| Crystal | Space group | Case | Theory | Result |
|---|---|---|---|---|
| Y3Ag3TeS8 | R-3m | - | ML-r2SCAN shifted to the HSE06 gap | birefringence at 589 nm 0.37 |
| LaCuSc2 | Cmcm | - | ML-r2SCAN meta-GGA | interband ε2 (2 eV) 19.5 |
| Dy2Pd6Te | P-62m | - | ML-r2SCAN meta-GGA | interband ε2 (3 eV) 13.2 |
| Cd2OS | Cm | - | ML-r2SCAN meta-GGA | largest longitudinal d 17.2 pC/N |
| RhPd6Zn5 | Cmmm | - | ML-r2SCAN meta-GGA | predicted band gap with spin-orbit coupling 0.00 eV |
| Sn2V3O9 | P31m | - | ML-r2SCAN+U | predicted gap slope with log volume 0.85 eV |
| Cs3TiBr6 | P21/c | - | ML-r2SCAN+U+rVV10 shifted to the HSE06 gap | birefringence at long wavelengths 0.0080 |
| Sr3Cu4Sb4 | Immm | - | ML-r2SCAN meta-GGA | magnetisation 0.018 T |
| Y10Fe3Co2B50 | Pbam | - | ML-r2SCAN meta-GGA | states at Fermi level 0.131 per eV per atom |
| Ca3CoN | Pm-3m | - | ML-r2SCAN meta-GGA | Young's modulus 87 GPa |
| FeTi3 | Pm-3m | neutral Fe vacancy, Fe-rich | ML-r2SCAN meta-GGA | unrelaxed formation energy 2.15 eV |
| La4GeSe3 | I4/mmm | - | ML-r2SCAN+rVV10 | longitudinal sound speed 4.47 km/s |
| Ca2Cu3InGa4 | P-4m2 | - | ML-r2SCAN meta-GGA | states at Fermi level 0.384 per eV per atom |
| Y3CuO5 | Pbam | - | ML-r2SCAN shifted to the HSE06 gap | refractive index at 589 nm (along c) 2.02 |
| Ru2GaAl | Fm-3m | - | ML-r2SCAN+rVV10 | lowest plasmon 6.9 eV |
| BaYNiO4 | Cmcm | - | ML-r2SCAN+U | states at Fermi level 0.097 per eV per atom |
| LaIr4Ge6 | I-4m2 | - | ML-r2SCAN meta-GGA | mean sound speed 2.84 km/s |
| ScCoIrSi2 | I-4m2 | - | ML-r2SCAN meta-GGA | longitudinal sound speed 6.20 km/s |
| Sr12Bi4Br3Cl9O12 | Pnma | - | ML-r2SCAN meta-GGA | electron density of states mass 4.4 m_e |
| P42/m PdS(110) on I-43d Cu15Si4(110) | - | - | ML-r2SCAN+rVV10 | shortest distance across 2.20 Å |
| Tl2LaGaCl6 | R-3 | - | ML-r2SCAN + SOC | r2SCAN gap with the coupling 3.34 eV |
| Fm-3m Ag(110) on P212121 BeO2H2(011) | - | - | ML-r2SCAN+rVV10 | interface dipole 1.06 eV |
| LuMg(110) [Pm-3m]/molybdenum disulfide (0001) [P63/mmc] | - | - | ML-r2SCAN+rVV10 | shortest distance across 2.51 Å |
| Sr3NiGe3 | C2/m | - | ML-r2SCAN meta-GGA | highest plasma frequency 3.63 eV |
| MgYO2Br | C2/m | - | ML-r2SCAN + SOC | valence spin splitting 0.00 meV |
| Y2RhCu2 | C2/m | - | ML-r2SCAN meta-GGA | interband ε2 (1 eV) 34.7 |
| CaPt2 | P-3m1 | - | ML-r2SCAN meta-GGA | interband ε2 (1.5 eV) 24.9 |
| Cr2P3H5C7O8 | C2/m | - | ML-r2SCAN + SOC | conduction spin splitting 0.0 meV |
| PTaO5 | P-1 | - | ML-r2SCAN meta-GGA | volume 12.7 Å³/atom |
| Zn6Fe5Al | P23 | - | ML-r2SCAN meta-GGA | hydrostatic bulk modulus 122 GPa |
| Rb3Np2PuSe6 | C2/m | - | ML-r2SCAN+rVV10 | vibrational free energy (200 K) -18.7 meV/atom |
| TiPtGe5 | R-3m | - | ML-r2SCAN meta-GGA | universal anisotropy index 0.58 |